Surrogate-model predictions

Compound  Symmetry  Case  Theory  Migration barrier [eV]
zinc-blende gallium phosphide  -  vacancy-mediated N diffusion on the P sublattice, +3 charge state  surrogate DFT (r2SCAN)  2.21
Al2O3  R-3c  Mo migration by the interstitial mechanism, corundum, charge 0  ML-predicted DFT (r2SCAN)  2.47
polar orthorhombic hafnium oxide  -  diffusion of interstitial Si, +2 charge state  estimated DFT (r2SCAN)  1.81
4H-silicon carbide  -  vacancy-mediated Sr diffusion on the C sublattice, neutral  ML-predicted DFT (r2SCAN)  4.61